# Approximate values from a learned model for materials that may not exist

Calculations on Ti2RhPt5 (Pbam) with ML-r2SCAN yield a visible light transmittance of a 10 nm film of 8.3 %.